Estimated by a model fitted to DFT

monoclinic ZrO2, migration of the Na interstitial, q = +1 / ML-estimated DFT-r2SCAN / migration barrier: 2.34 eV
zinc blende GaAs (F-43m, #216), Fe_Ga–C_Ga / ML-DFT-HSE06 / binding energy (positive if they attract) (C_Ga(+1) + Fe_Ga(-1) → C_Ga–Fe_Ga(0)): 0.44 eV
HfO2 (Pca21), In on Hf's site next to K on Hf's site / ML-estimated DFT-HSE06 / binding energy (positive if they attract) (In_Hf(-1) + K_Hf(-1) → In_Hf–K_Hf(-2)): 0.37 eV
zircon-type HfSiO4, migration of the W interstitial, q = +4 / ML-DFT-r2SCAN / migration barrier: 1.14 eV